# Approximate values from a learned model for real and hypothetical materials (not calculations)

NdPt2(110)/TeO2(101)
functional: ML-r2SCAN+rVV10
remark: this method failed a lab check
work per unit area to separate the interface into two free surfaces: 2.72 J m⁻²

glassy Ta0.58In0.31Y0.11O2.08
functional: ML-DFT-HSE06
remark: a learned potential made the glass
predicted gap with tail states: 4.57 eV